Estimates for ideal, clean interfaces

Q: What does estimated r2SCAN+rVV10 give for SrZnO2(001) [Pnma]/BaNiF6(11-20) [R-3m]?
A: The work of interfacial separation is 1.6 J/m^2.

Q: What does estimated r2SCAN+rVV10 give for Yb(110) [Fm-3m]/Sm2O2Se(01-11) [P-3m1] (remark: this method failed a lab check: work of separation)?
A: The work of interfacial separation is 1.6 J/m^2.

Task: estimate the estimated r2SCAN+rVV10 result for AgLaOS(001) [P4/nmm]/PbI2(0001) [P6_3mc] [4H polytype].
Answer: work of interfacial separation 0.5 J/m^2

Q: What does estimated r2SCAN+rVV10 give for KMgF3(100) [Pm-3m]/Rb2Se3(010) [Cmc2_1]?
A: The work of interfacial separation is 0.5 J/m^2.

Task: estimate the estimated r2SCAN+rVV10 result for CrN(100) [Fm-3m]/BaNiO3(10-10) [P6_3/mmc].
Answer: work of interfacial separation 0.8 J/m^2

Task: estimate the estimated r2SCAN+rVV10 result for Ti5Te4(110) [I4/m]/Bi2O2S(021) [Pnnm] (remark: this method failed a lab check: work of separation).
Answer: work of interfacial separation 0.8 J/m^2

Q: What does estimated r2SCAN+rVV10 give for Cmcm TiSi2(001) on R-3m KErTe2(10-11) (remark: this method failed a lab check: work of separation)?
A: The work of interfacial separation is 0.6 J/m^2.

Task: estimate the estimated r2SCAN+rVV10 result for Ag3PO4(110) [P-43n]/ZnAl2O4(110) [Fd-3m].
Answer: work of interfacial separation 1.4 J/m^2

Task: estimate the estimated r2SCAN+rVV10 result for Ta2N(10-10) [P-31m]/NaHF2(01-12) [R-3m] (remark: this method failed a lab check: work of separation).
Answer: work of interfacial separation 0.9 J/m^2

Task: estimate the estimated r2SCAN+rVV10 result for I41/amd Mo2N(101) on Pnma Ca2Sn(100) (remark: this method failed a lab check: work of separation).
Answer: work of interfacial separation 2.2 J/m^2

Task: estimate the estimated r2SCAN+rVV10 result for Hf5Al3N(0001) [P6_3/mcm]/AlTi4N3(0001) [P6_3/mmc].
Answer: work of interfacial separation 4.5 J/m^2

Q: What does estimated r2SCAN+rVV10 give for ScAlN2(100) [Pmc2_1] [wurtzite (11-20)]/HfZrO4(10-2) [P2_1] [ferroelectric hafnia (210)]?
A: The work of interfacial separation is 2 J/m^2.

Task: estimate the estimated r2SCAN+rVV10 result for RuAl(100) [Pm-3m]/MgAl2O4(100) [Fd-3m] (remark: this method failed a lab check: work of separation).
Answer: work of interfacial separation 2.4 J/m^2

Task: estimate the estimated r2SCAN+rVV10 result for TiAl3(112) [I4/mmm]/PrMg2(110) [Fd-3m].
Answer: work of interfacial separation 2.2 J/m^2

Q: What does estimated r2SCAN+rVV10 give for I-42d AgInSe2(101) on P63/mmc BN(0001)?
A: The work of interfacial separation is 0.2 J/m^2.

Task: estimate the estimated r2SCAN+rVV10 result for Mo5Si3(110) [I4/mcm]/SrSn(010) [Cmcm].
Answer: work of interfacial separation 1.5 J/m^2

Task: estimate the estimated r2SCAN+rVV10 result for NaCl(100) [Fm-3m]/Bi2Ti4O11(100) [C2/c].
Answer: work of interfacial separation 0.2 J/m^2

Q: What does estimated r2SCAN+rVV10 give for NbAs(001) [I4_1md]/NbSe3(001) [P2_1/m]?
A: The work of interfacial separation is 3.5 J/m^2.

Q: What does estimated r2SCAN+rVV10 give for P4/nmm WO3(001) on I41/a SrMoO4(001)?
A: The work of interfacial separation is 0.6 J/m^2.

Q: What does estimated r2SCAN+rVV10 give for ZrSi2(001) [Cmcm]/GaP(110) [F-43m] (remark: this method failed a lab check: work of separation)?
A: The work of interfacial separation is 1.3 J/m^2.

Task: estimate the estimated r2SCAN+rVV10 result for Ge(110) [Fd-3m]/MnF2(100) [P4_2/mnm].
Answer: work of interfacial separation 0.7 J/m^2

Task: estimate the estimated r2SCAN+rVV10 result for P-6m2 TaN(10-10) on C2/c Nb2O5(100) (remark: this method failed a lab check: work of separation).
Answer: work of interfacial separation 1.3 J/m^2

Q: What does estimated r2SCAN+rVV10 give for LaRh2(110) [Fd-3m]/La3TaO7(001) [Cmcm] (remark: this method failed a lab check: work of separation)?
A: The work of interfacial separation is 1.7 J/m^2.

Q: What does estimated r2SCAN+rVV10 give for AuSn(0001) [P6_3/mmc]/Li2CN2(100) [I4/mmm] (remark: this method failed a lab check: work of separation)?
A: The work of interfacial separation is 0.6 J/m^2.

Q: What does estimated r2SCAN+rVV10 give for P-62m SrP(10-10) on Fd-3m Mg2GeO4(110)?
A: The work of interfacial separation is 2.4 J/m^2.

Q: What does estimated r2SCAN+rVV10 give for ZrB2(0001) [P6/mmm]/HfMo2(111) [Fd-3m]?
A: The work of interfacial separation is 8.1 J/m^2.

Task: estimate the estimated r2SCAN+rVV10 result for ZrGe(001) [Pnma]/Pd3Te2(110) [Cmcm].
Answer: work of interfacial separation 2.3 J/m^2

Task: estimate the estimated r2SCAN+rVV10 result for SrPd2(110) [Fd-3m]/ZnO(11-20) [P6_3mc] (remark: this method failed a lab check: work of separation).
Answer: work of interfacial separation 1.7 J/m^2

Q: What does estimated r2SCAN+rVV10 give for I4/mmm La2BiO2(101) on P6222 NbGe2(10-11)?
A: The work of interfacial separation is 1.5 J/m^2.

Q: What does estimated r2SCAN+rVV10 give for Fm-3m Pb(100) on P63/mmc Ru(10-10)?
A: The work of interfacial separation is 2.7 J/m^2.

Q: What does estimated r2SCAN+rVV10 give for I4/mmm In(001) on I4/m Ga2Te5(101) (remark: this method failed a lab check: work of separation)?
A: The work of interfacial separation is 0.7 J/m^2.

Q: What does estimated r2SCAN+rVV10 give for R-3m AgScO2(0001) on P63/mmc MoS2(0001)?
A: The work of interfacial separation is 1 J/m^2.